Values estimated by a neural network for materials that may not exist (not simulated directly):

We ran ML-r²SCAN on the (20-1) face of hafnium zirconium nitride Hf₈Zr₂N₃ (C2/m, No. 12) and found that its surface energy is 2.04 J/m². We ran ML-r²SCAN on the (02-27) face of thallium gold sulfide TlAuS₂ (R-3m, No. 166) and found that its surface energy is 0.17 J/m². We ran ML-GGA-PBEsol on the (110) surface of Nb5MoC6 (Cmcm) and found that its surface energy is 2.67 J/m². We ran ML-r2SCAN+rVV10 on the (201) face of CdCr₂O₈Sn (C2/m, No. 12) and found that its surface energy is 0.56 J/m². We ran ML-r²SCAN on the (041) face of gallium titanium nitride GaTi₆N₄ (Cmcm, No. 63) and found that its surface energy is 2.04 J/m². When the (110) face of intermetallic Hf₂Ni₉Sn (P4/mmm, No. 123) is calculated with ML-r²SCAN, the surface energy is 2.27 J/m². We ran ML-r2SCAN+rVV10 on the (0001) face of As₃OTe₃ (P6₃/m, No. 176) and found that its surface energy is 0.21 J/m². When the (001) face of zirconium tantalum molybdenum carbide Zr₂TaMoC₄ (I-4m2, No. 119) is calculated with ML-r²SCAN, the surface energy is 1.56 J/m². When the (121) face of calcium phosphide Ca₃P (Pnma, No. 62) is calculated with ML-r²SCAN, the surface energy is 0.59 J/m². When the (10-14) face of copper rhodium selenide CuRhSe₂ (R-3m, No. 166) is calculated with ML-r2SCAN+rVV10, the surface energy is 0.72 J/m². When the (02-1) face of titanium germanide Ti₄Ge₁₁ (P-1, No. 2) is calculated with ML-r²SCAN, the surface energy is 1.07 J/m². When the (111) surface of Mo3MnPd2 (Pc) is calculated with ML-r²SCAN, the surface energy is 2.26 J/m².